ML-DFT (r2SCAN) predicts that amorphous Si56Na44 oxide (remark: a learned potential made the glass) has a static relative permittivity of 5.7.
ML-DFT (r2SCAN) predicts that Si–K–Na–Al–O glass (19.5 at.% Si, 15.5 at.% K, 4.9 at.% Na, 4.4 at.% Al and 55.8 at.% O) (remark: a learned potential made the glass) has a static relative permittivity of 6.3.